Surrogate-model predictions

Task: estimate the surrogate DFT (r2SCAN) result for interstitial Ru (Ru_i) diffusion in monoclinic hafnium oxide (q = +2).
Answer: migration barrier 3.8 eV

Q: What does ML-predicted hybrid DFT (HSE06) give for Ga on C's site next to Pd on C's site in 4H-SiC [P63mc]?
A: The binding energy (> 0 is attractive) for (Ga_C–Pd_C) (q = -2) formed from Ga_C (q = -1) + Pd_C (q = -1) is -0.03 eV.